At the ML-DFT-r2SCAN level, a dilute Se solute in body-centered tetragonal indium shows an enthalpy of solution from the pure element of -0.08 eV.
At the ML-r2SCAN+rVV10 level, a (0 1 1)-oriented surface of B2Se2Te in Pnma shows a γ_surf of 0.27 J/m².
According to ML-DFT-r2SCAN, a (1 1 0)-oriented surface of Ba2MgIn in Fm-3m has a γ_surf of 0.46 J/m².
According to ML-DFT-HSE06, Sc6Ag3AsP2O18 in P1 has an estimated band-gap energy of 3.75 eV.
At the ML-r2SCAN+rVV10 with HSE06 band edges level, Pd(001)/MgTiO3(0001) shows a Schottky barrier Φ_n of 2.52 eV.
According to ML-DD-RSH-CAM, an Al-for-Ge substitution (Al_Ge) in GeSeS in P21/c (remark: further charges may be stable) has a charge-state transition level (−1/0) referenced to the VBM of 0.83 eV.
At the ML-DFT-r2SCAN level, amorphous Co45Ni40Al15 (remark: a learned potential made the glass; the modulus is about 15% above a fully relaxed glass's) shows a Young's modulus (Y) of 141 GPa.
At the ML-r2SCAN+rVV10 level, SiAs2S5 in I4132 shows a bulk modulus of 15.4 GPa.
According to ML-DFT-HSE06, Ge on B's site in SmB3O6 in Pca21 (remark: further charges may be stable; 4f levels left out) has a charge-state transition level (0/+1) referenced to the VBM of 4.54 eV.
According to ML-r2SCAN+rVV10, LiAuB6 in Cmce has a modulus of rigidity of 107 GPa.
According to ML-DFT-r2SCAN, Pd and Lu on each other's sites in Lu7Pd in Im-3m (charge: 0) has a swap energy ΔE_swap for two nearby atoms of 1.96 eV.
According to ML-DFT-r2SCAN, Sm2W2ClO8F in P21 has an effective mass (holes) of 4.0 m_e.
According to ML-r2SCAN+rVV10, a film of P63/mmc Ti3AlC2(0001) on P63/mmc AgAlO2(10-10) (remark: this method failed a lab check) has a work of separation of 3.56 J/m².
According to ML-r2SCAN+U, Sr3Gd4Pb2O13 in I4/mmm (temp. 300 K) has a lattice thermal conductivity κ_pure of isotopically pure material of 2.55 W/(m·K).
According to ML-r2SCAN+rVV10 with HSE06 band edges, a Fm-3m TiN(100) contact on Fd-3m Si(111), coincidence cell 2 (remark: this method failed a lab check) has a Schottky barrier Φ_n of 0.73 eV.